# Surrogate-model predictions for known or invented materials

Calculations on Fm-3m Cu(111) on R-3m CaGa2As2(10-14) with ML-r2SCAN+rVV10 with HSE06 band edges (remark: this method failed a lab check) yield a Φ$_{Bn}$ of 0.76 eV.

Calculations on c-BN (001) with a Nb$_{3}$Pt overlayer with ML-r2SCAN with HSE06 band edges (remark: this method failed a lab check) yield a Φ$_{Bn}$ of 3.47 eV.

Calculations on the RbLuSe$_{2}$ (10-11)/CuGaSe$_{2}$ (110) heterojunction, coincidence cell 2 with ML-r2SCAN+rVV10 with HSE06 band edges yield a valence-band offset (RbLuSe$_{2}$ minus CuGaSe$_{2}$) of -0.11 eV.

With ML-HSE06 + spin-orbit coupling, we obtain for In$_{0.25}$Al$_{0.0625}$Ga$_{0.6875}$As/In$_{0.8125}$Ga$_{0.1875}$P grown on InP(001) (remark: this method failed a lab check) a valence-band offset (In$_{0.25}$Al$_{0.0625}$Ga$_{0.6875}$As minus In$_{0.8125}$Ga$_{0.1875}$P) of 0.43 eV.